Machine-learning estimates, not calculations

When P on Hf's site next to interstitial vanadium (V, which isn't a vacancy) in monoclinic HfO2 (P21/c) is calculated with surrogate HSE06, the association energy (P_{Hf} (q = +1) + vanadium_{i} (q = +1) -> (P_{Hf}-vanadium_{i}) (q = +2), positive = bound) is 1.07 eV.